crystal & space group & theory & remark & ω_max(Γ) [1/cm] \\
\hline
monoclinic Cl8 Pb2 Sn1 & C2/m & ML-r²SCAN+rVV10 & without LO-TO splitting & 317 \\
monoclinic Ba3 Er4 S8 Se4 Tb2 & P21/c & ML-DFT-r2SCAN & without LO-TO splitting & 321 \\
hexagonal Ba1 Rh2 Sb2 & P-62m & ML-DFT-r2SCAN & without LO-TO splitting & 200 \\
orthorhombic O4 Pd1 Pr2 & Cmce & ML-DFT-r2SCAN & without LO-TO splitting & 593 \\
triclinic Co1 O3 Tl1 & P-1 & ML-r²SCAN+U & without LO-TO splitting & 650 \\
tetragonal Bi2 Hf1 Ni4 Sb2 Sc2 & I-42m & ML-DFT-r2SCAN & without LO-TO splitting & 251 \\
orthorhombic Eu1 Na1 P1 Se4 & Ama2 & ML-PBEsol+U & without LO-TO splitting & 418 \\
orthorhombic Np2 S1 Se1 Te4 & Pnnm & ML-r²SCAN+rVV10 & without LO-TO splitting & 255 \\
monoclinic Mg1 O6 Sr1 Ta1 Y1 & Pc & ML-DFT-r2SCAN & without LO-TO splitting & 780 \\
triclinic Ag2 In2 Se6 Si1 & P1 & ML-DFT-r2SCAN & without LO-TO splitting & 432 \\
Cu6GeWS8 & P63mc & ML-DFT-r2SCAN & without LO-TO splitting & 449 \\
Sr4DyScIn2S10 & Cmc21 & ML-DFT-r2SCAN & without LO-TO splitting & 381 \\
tetragonal P3 Pt15 Ru2 V1 & P4mm & ML-DFT-r2SCAN & without LO-TO splitting & 349 \\
hexagonal Hf1 Sn3 Ti2 & P63/m & ML-DFT-r2SCAN & without LO-TO splitting & 260 \\
trigonal B1 Ta3 & P-3m1 & ML-DFT-r2SCAN & without LO-TO splitting & 585 \\
monoclinic Al1 As1 In2 S3 & Cm & ML-r²SCAN+rVV10 & without LO-TO splitting & 478 \\
Sr4Mn3O10 & Cmce & ML-r²SCAN+U & without LO-TO splitting & 793 \\
tetragonal Fr2 P2 Sn1 & I41/amd & ML-HSEsol & without LO-TO splitting & 369 \\
rhombohedral Li1 Mo6 Na3 Se8 & R3 & ML-r²SCAN+rVV10 & without LO-TO splitting & 340 \\
tetragonal BaCN2 & - & ML-r²SCANh & without LO-TO splitting & 1994 \\
CsIO3 & Pmn21 & ML-DFT-r2SCAN & without LO-TO splitting & 792 \\
tetragonal Ag1 La7 O19 Po1 U3 & P-421m & ML-DFT-r2SCAN & without LO-TO splitting & 648 \\
CaTiTeO6 & P312 & ML-DFT-r2SCAN & without LO-TO splitting & 704 \\
monoclinic Ca2 O6 Pa1 Y1 & P21/c & ML-DFT-PBEsol & without LO-TO splitting & 693 \\